Machine-learning estimates for possibly hypothetical materials

ML-r²SCAN shifted to the HSE06 gap gives Na2SrHfH8 in I-4 an efficiency of an ideal solar cell 0.5 μm thick by direct absorption of 0.1 %.

ML-r2SCAN predicts that Ca2GeTl2 in C2/c has an interband ε2 (0.75 eV) of 39.2.

ML-r2SCAN predicts that Fe8InPt3 in R3m has a spin polarisation at Fermi level of -50 %.

ML-r2SCAN predicts that Ir5Rh in Cmmm has an elastic constant (C12) of 229 GPa.

ML-r²SCAN with spin–orbit coupling gives Br4Cl2PbRhTl in Imm2 a r2SCAN gap with the coupling of 1.10 eV.

ML-r²SCAN+U gives BaF5Sc in C2/c a vibrational free energy (298 K) of 8 meV/atom.

ML-r2SCAN predicts that YCu6O8Br in Fm-3m has a spin polarisation at Fermi level of 99 %.

ML-r²SCAN with spin–orbit coupling predicts that As4Ba3Nb2O18 in P-1 has a valence spin splitting coefficient α of 0.0000 eV Å.